Compound, Symmetry, Functional, Hole mass [m_0]
BiIn2Li9Te9, Cmcm, ML-r2SCAN+rVV10, 0.74
Mg3P2, P42/nmc, ML-r2SCAN, 1.24